Approximate values: calculated results with some random noise added.

The binding energy (positive means attraction) for neutral defects for P substituting for N complexed with Sc substituting for Ga in wurtzite GaN (P6_3mc), according to approximate HSE, is -0.5 eV.
Turning to F substituting for O complexed with Y substituting for Zr in monoclinic ZrO2 (P2_1/c), the approximate HSE binding energy (positive means attraction) for neutral defects amounts to about 5.65 eV.
The value we adopt for the approximate HSE binding energy (positive means attraction) for neutral defects of O on N's site next to S on N's site in wurtzite AlN (P63mc) is 1.27 eV.
If approximate HSE is used for Si on Ga's site next to a vacancy of O in β-Ga2O3 (C2/m), the resulting binding energy (positive means attraction) for neutral defects is about -0.81 eV.
In the case of O substituting for N complexed with a missing N atom in wurtzite GaN, the binding energy (positive means attraction) for neutral defects from approximate HSE is about 1.07 eV.
What does approximate HSE give for the binding energy (positive means attraction) for neutral defects of Sc substituting for Al complexed with Ti substituting for Al in w-AlN? 0.10 eV.
For the binding energy (positive means attraction) for neutral defects for Ga substituting for Cd complexed with P substituting for Te in zinc blende CdTe (F-43m), the approximate HSE value is about 1.96 eV.
For a system consisting of an As antisite on the Ga site complexed with Te substituting for As in zinc blende GaAs (F-43m), the approximate HSE binding energy (positive means attraction) for neutral defects is 0.44 eV.
With the approximate HSE functional, the binding energy (positive means attraction) for neutral defects for the H interstitial complexed with the H interstitial in cassiterite (SnO2) works out to about -0.34 eV.
